Rough figures, taken from calculations and perturbed at random

{"formula": "monoclinic ZrO2", "sg": "P21/c, No. 14", "case": "complex of Si at the Zr position and Ta at the Zr position (Si_Zr–Ta_Zr)", "xc": "approximate hybrid DFT (HSE06)", "(2+/+) thermodynamic transition level below the conduction band edge [eV]": 4.18}